# Properties predicted by machine learning for possibly hypothetical materials

When amorphous Y47Sc41Nb12 oxide is calculated with ML-r²SCAN+rVV10 (remark: a learned potential made the glass), the per-atom formation energy is -3.70 eV per atom.

We ran ML-r²SCAN+rVV10 on amorphous W9Se91 (remark: a learned potential made the glass) and found that its per-atom formation energy is -0.05 eV per atom.

We ran ML-r²SCAN+rVV10 on amorphous arsenic-antimony-selenium (15 at.% As, 30 at.% Sb and 55 at.% Se) (remark: a learned potential made the glass) and found that its per-atom formation energy is -0.12 eV per atom.

When amorphous tantalum-niobium-nitrogen (61 at.% Ta, 27 at.% Nb and 12 at.% N) is calculated with ML-r²SCAN (remark: a learned potential made the glass), the per-atom formation energy is -0.13 eV per atom.

We ran ML-r²SCAN+rVV10 on amorphous Ga40Ag34Sn26 oxide (remark: a learned potential made the glass) and found that its per-atom formation energy is -1.59 eV per atom.

We ran ML-r²SCAN+rVV10 on amorphous Nb-La-O (cation ratio Nb:La = 59:41) (remark: a learned potential made the glass) and found that its per-atom formation energy is -3.27 eV per atom.

We ran ML-r²SCAN on amorphous iron-yttrium-silicon-boron (47 at.% Fe, 15 at.% Y, 24 at.% Si and 14 at.% B) (remark: a learned potential made the glass) and found that its per-atom formation energy is -0.17 eV per atom.

We ran ML-r²SCAN+rVV10 on amorphous Y-Zn-O (cation ratio Y:Zn = 72:28) (remark: a learned potential made the glass) and found that its per-atom formation energy is -3.27 eV per atom.

We ran ML-r²SCAN+rVV10 on amorphous Hf$_{35.5}$Lu$_{2.3}$Sc$_{1.2}$O$_{30.5}$N$_{30.5}$ (remark: a learned potential made the glass) and found that its per-atom formation energy is -2.70 eV per atom.

We ran ML-r²SCAN on amorphous zirconium-calcium (71 at.% Zr and 29 at.% Ca) (remark: a learned potential made the glass) and found that its per-atom formation energy is 0.23 eV per atom.

We ran ML-r²SCAN on amorphous nickel-titanium-tungsten-silicon (66 at.% Ni, 19 at.% Ti, 10 at.% W and 5 at.% Si) (remark: a learned potential made the glass) and found that its per-atom formation energy is -0.20 eV per atom.

When amorphous Y$_{28.6}$Hf$_{9.8}$Zr$_{4.3}$O$_{29.8}$N$_{27.5}$ is calculated with ML-r²SCAN+rVV10 (remark: a learned potential made the glass), the per-atom formation energy is -2.75 eV per atom.

When amorphous Nb-Si-Al-O (cation ratio Nb:Si:Al = 60:29:11) is calculated with ML-r²SCAN+rVV10 (remark: a learned potential made the glass), the per-atom formation energy is -2.89 eV per atom.

When amorphous Te53Hf38Sb9 oxide is calculated with ML-r²SCAN+rVV10 (remark: a learned potential made the glass), the per-atom formation energy is -2.11 eV per atom.

We ran ML-r²SCAN on amorphous Al75P19La6 (remark: a learned potential made the glass) and found that its per-atom formation energy is -0.22 eV per atom.

When amorphous Si$_6$C$_2$NO (ρ = 2.374 g/cm³) is calculated with ML-r²SCAN+rVV10 (remark: a learned potential made the glass), the per-atom formation energy is -0.34 eV per atom.

We ran ML-r²SCAN+rVV10 on amorphous Al$_{33}$B$_{12.2}$O$_{29.1}$N$_{25.8}$ (remark: a learned potential made the glass) and found that its per-atom formation energy is -2.13 eV per atom.

When amorphous Si57Mo23La20 oxide is calculated with ML-r²SCAN+rVV10 (remark: a learned potential made the glass), the per-atom formation energy is -2.97 eV per atom.

We ran ML-r²SCAN+rVV10 on amorphous Si-Bi-Lu-Al-O (cation ratio Si:Bi:Lu:Al = 44:21:19:16) (remark: a learned potential made the glass) and found that its per-atom formation energy is -2.87 eV per atom.

When amorphous Si89C11 at 2.411 g/cm³ is calculated with ML-r²SCAN+rVV10 (remark: a learned potential made the glass), the per-atom formation energy is 0.28 eV per atom.

We ran ML-r²SCAN+rVV10 on amorphous indium-germanium-arsenic-antimony (32 at.% In, 10 at.% Ge, 8 at.% As and 50 at.% Sb) (remark: a learned potential made the glass) and found that its per-atom formation energy is -0.02 eV per atom.

When amorphous B52La48 oxide is calculated with ML-r²SCAN+rVV10 (remark: a learned potential made the glass), the per-atom formation energy is -3.25 eV per atom.

We ran ML-r²SCAN+rVV10 on amorphous Al-Si-B-O (cation ratio Al:Si:B = 50:27:23) (remark: a learned potential made the glass) and found that its per-atom formation energy is -2.96 eV per atom.

When amorphous Te-doped Y$_2$O$_3$ (11 cation % Te) is calculated with ML-r²SCAN+rVV10 (remark: a learned potential made the glass), the per-atom formation energy is -3.52 eV per atom.